Neural-network predictions (not simulated directly)

Q: What does ML-DFT-r2SCAN give for Cs3SrV4PO15 (space group Cm)?
A: The rigidity modulus is 14.5 GPa.

Task: estimate the ML-r2SCAN+rVV10 result for Sc3Si6Ni5Pt (space group R3m).
Answer: rigidity modulus 75 GPa

Task: estimate the ML-r2SCAN+rVV10 result for Ag2SnTeS2 (space group Imm2).
Answer: rigidity modulus 11.4 GPa

Q: What does ML-DFT-PBEsol give for C18H16N2O2S2 (space group P21/c)?
A: The rigidity modulus is 5.1 GPa.

Q: What does ML-DFT-r2SCAN give for Pd3Pt4Cd4 (space group I-43m)?
A: The rigidity modulus is 40.6 GPa.

Task: estimate the ML-DFT-r2SCAN result for ordered MnCoSi0.25Sn0.75Pd (space group Pm-3m).
Answer: rigidity modulus 61 GPa

Q: What does ML-DFT-r2SCAN give for ordered Cs0.5K0.5GeAuO4 (space group P-1)?
A: The rigidity modulus is 16.4 GPa.

Task: estimate the ML-DFT-r2SCAN result for BaHfP2 (space group R-3m).
Answer: rigidity modulus 50 GPa

Task: estimate the ML-r2SCAN+rVV10 result for La5AuIn2 (space group Pbam).
Answer: rigidity modulus 16.8 GPa

Q: What does ML-DFT-r2SCAN give for Ba2Sr5 (space group C2/m)?
A: The rigidity modulus is 5.9 GPa.

Task: estimate the ML-DFT-r2SCAN result for Ni3Te18PdRh2 (space group P2/m).
Answer: rigidity modulus 24.6 GPa

Task: estimate the ML-DFT-r2SCAN result for Y17SeMo2SbO36 (space group P1).
Answer: rigidity modulus 63 GPa

Task: estimate the ML-DFT-r2SCAN result for Mg3Ni2 (space group R-3).
Answer: rigidity modulus 33.2 GPa

Task: estimate the ML-r2SCAN+U result for Te4O6NF (space group Cm).
Answer: rigidity modulus 15.5 GPa

Task: estimate the ML-r2SCAN+U result for Li4Mn3Cu3Sb2O16 (space group P1).
Answer: rigidity modulus 70 GPa

Q: What does ML-DFT-r2SCAN give for MnFe12Ni3Mo8 (space group P63/mmc)?
A: The rigidity modulus is 91 GPa.

Task: estimate the ML-DFT-r2SCAN result for SrMnRuBi2 (space group I-4m2).
Answer: rigidity modulus 18.8 GPa

Q: What does ML-r2SCAN+U give for Sr2CoRhO6 (space group C2/m)?
A: The rigidity modulus is 59 GPa.

Q: What does ML-r2SCAN+U give for Y2Cu2O5 (space group Pbam)?
A: The rigidity modulus is 56 GPa.

Task: estimate the ML-DFT-r2SCAN result for ordered Cd0.8Zn0.2S (space group Cmc21).
Answer: rigidity modulus 19.7 GPa

Task: estimate the ML-DFT-r2SCAN result for AgCuHgLaTe4 (space group P-1).
Answer: rigidity modulus 12.2 GPa

Q: What does ML-r2SCAN+rVV10 give for ordered Zn0.8Hg0.2S (space group Cmmm)?
A: The rigidity modulus is 26.9 GPa.

Q: What does ML-DFT-r2SCAN give for Ti2MnZnRh2Ga2 (space group P-4m2)?
A: The rigidity modulus is 61 GPa.

Task: estimate the ML-DFT-r2SCAN result for La2Rh2In (space group C2/c).
Answer: rigidity modulus 21.8 GPa

Q: What does ML-DFT-r2SCAN give for La2Au2Si3 (space group Cmcm)?
A: The rigidity modulus is 52 GPa.

Q: What does ML-r2SCAN+rVV10 give for CuCdO2(OH)2 (space group P1)?
A: The rigidity modulus is 27.5 GPa.

Task: estimate the ML-DFT-r2SCAN result for LaAu6Zn6 (space group Immm).
Answer: rigidity modulus 27.4 GPa

Task: estimate the ML-DFT-r2SCAN result for Ba2Al2GeO3 (space group R32).
Answer: rigidity modulus 39.6 GPa

Q: What does ML-DFT-r2SCAN give for Ba7ScW8O32 (space group P1)?
A: The rigidity modulus is 25.5 GPa.

Task: estimate the ML-DFT-r2SCAN result for lithium magnesium germanate (Li2MgGeO4) (space group Pc).
Answer: rigidity modulus 45.7 GPa

Q: What does ML-DFT-r2SCAN give for Rh3Ge (space group Pm-3m)?
A: The rigidity modulus is 100 GPa.

Task: estimate the ML-r2SCAN+rVV10 result for Al7Cd2Ge3AuSe4S3 (space group I-42m).
Answer: rigidity modulus 26.3 GPa